## Y2MoO6(100) (C2/c)/Cu2ZnSnSe4(001) (I-42m)
ML-r2SCAN+rVV10 results
remark: this method failed a lab check
work of interfacial separation: 0.63 J/m2

## BN(0001) (P63/mmc)/RuTe2(100) (Pa-3)
ML-r2SCAN+rVV10 results
remark: this method failed a lab check
work of interfacial separation: 0.30 J/m2

## YAg(111) (Pm-3m)/MoTe2(0001) (P63/mmc)
ML-r2SCAN+rVV10 results
remark: this method failed a lab check
work of interfacial separation: 1.14 J/m2

## Fm-3m Fe3Si(110) on P63mc BeO(10-10), fit 2
ML-r2SCAN+rVV10 results
remark: this method failed a lab check
work of interfacial separation: 1.00 J/m2

## Pt2B(0001) (P63/mmc)/TiC(100) (Fm-3m)
ML-r2SCAN+rVV10 results
remark: this method failed a lab check
work of interfacial separation: 3.01 J/m2

## W(110) (Pm-3n)/Al4C3(0001) (R-3m)
ML-r2SCAN+rVV10 results
remark: this method failed a lab check
work of interfacial separation: 2.70 J/m2

## 4H SiC(0001)A/TiC(100) (Fm-3m)
ML-r2SCAN+rVV10 results
remark: this method failed a lab check
work of interfacial separation: 4.04 J/m2

## KTaO3(110) (Pm-3m)/Re(0001) (P63/mmc)
ML-r2SCAN+rVV10 results
remark: this method failed a lab check
work of interfacial separation: 1.71 J/m2

## P63/mmc Ti(0001) on Pnnm CuSe2(010)
ML-r2SCAN+rVV10 results
remark: this method failed a lab check
work of interfacial separation: 4.25 J/m2

## Ba2BiSbO6(01-12) (R-3)/CuBr(110) (F-43m)
ML-r2SCAN+rVV10 results
remark: this method failed a lab check
work of interfacial separation: 0.68 J/m2

## Im-3m Fe(110) on 4H SiC(11-20)
ML-r2SCAN+rVV10 results
remark: this method failed a lab check
work of interfacial separation: 3.75 J/m2

## NbIr3(110) (Pm-3m)/ScF3(100) (Pm-3m)
ML-r2SCAN+rVV10 results
remark: this method failed a lab check
work of interfacial separation: 1.09 J/m2

## R3m MoS2(0001) on R-3c ErAlO3(0001), fit 3
ML-r2SCAN+rVV10 results
remark: this method failed a lab check
work of interfacial separation: 0.38 J/m2

## NaI(100) (Fm-3m)/Mo2B(101) (I4/mcm)
ML-r2SCAN+rVV10 results
remark: this method failed a lab check
work of interfacial separation: 0.93 J/m2

## TiN(100) (Fm-3m)/Y6WS12(10-11) (R-3)
ML-r2SCAN+rVV10 results
remark: this method failed a lab check
work of interfacial separation: 0.95 J/m2

## Pnma AlO2H(100) on F-43m InAs(100)
ML-r2SCAN+rVV10 results
remark: this method failed a lab check
work of interfacial separation: 0.42 J/m2

## P21/c Pb2O3(100) on Cmcm La3TaO7(001)
ML-r2SCAN+rVV10 results
remark: this method failed a lab check
work of interfacial separation: 1.12 J/m2

## Sn(100) (I41/amd)/Ag2BaSnSe4(100) (I222)
ML-r2SCAN+rVV10 results
remark: this method failed a lab check
work of interfacial separation: 0.49 J/m2

## TlInS2(10-12) (P63/mmc)/NdRhO3(100) (Pnma)
ML-r2SCAN+rVV10 results
remark: this method failed a lab check
work of interfacial separation: 1.38 J/m2

## Cu3Al(001) (Pmmn)/Hf2Ge(101) (I4/mcm)
ML-r2SCAN+rVV10 results
remark: this method failed a lab check
work of interfacial separation: 3.05 J/m2

## AlGa3N4(010) (Cm) [wurtzite (11-20)]/KLaO2(0001) (R-3m)
ML-r2SCAN+rVV10 results
remark: this method failed a lab check
work of interfacial separation: 0.36 J/m2

## Ag2F(10-10) (P-3m1)/HfO2(001) (P42/nmc)
ML-r2SCAN+rVV10 results
remark: this method failed a lab check
work of interfacial separation: 1.32 J/m2

## Li2ZrF6(10-10) (P-31m)/CaO2H2(0001) (P-3m1)
ML-r2SCAN+rVV10 results
remark: this method failed a lab check
work of interfacial separation: 0.46 J/m2

## SrS2(112) (I4/mcm)/SiO2(10-11) (P3221), lattice match 2
ML-r2SCAN+rVV10 results
remark: this method failed a lab check
work of interfacial separation: 2.03 J/m2

## R-3 NiTiO3(0001) on P42/mmc PtS(101)
ML-r2SCAN+rVV10 results
remark: this method failed a lab check
work of interfacial separation: 1.11 J/m2

## P6/mmm BaAg5(10-10) on P4/mbm KAlF4(001)
ML-r2SCAN+rVV10 results
remark: this method failed a lab check
work of interfacial separation: 0.40 J/m2

## Mg2Si(111) (Fm-3m)/InGaN2(010) (Pmc21) [wurtzite (10-10)]
ML-r2SCAN+rVV10 results
remark: this method failed a lab check
work of interfacial separation: 1.74 J/m2

## ZrO2(100) (P42/nmc)/Ru2Si(010) (Pnma)
ML-r2SCAN+rVV10 results
remark: this method failed a lab check
work of interfacial separation: 1.80 J/m2

## RuO2(100) (P42/mnm)/Ba2MgWO6(100) (Fm-3m)
ML-r2SCAN+rVV10 results
remark: this method failed a lab check
work of interfacial separation: 1.35 J/m2

## AuSn(0001) (P63/mmc)/YCrO3(001) (Pnma)
ML-r2SCAN+rVV10 results
remark: this method failed a lab check
work of interfacial separation: 1.16 J/m2

## MgV2O6(001) (C2/m)/Al(110) (Fm-3m)
ML-r2SCAN+rVV10 results
remark: this method failed a lab check
work of interfacial separation: 1.23 J/m2

## TiAlN2(001) (P4/mmm) [rock salt (100)]/Cs2ZrCl6(111) (Fm-3m)
ML-r2SCAN+rVV10 results
remark: this method failed a lab check
work of interfacial separation: 0.58 J/m2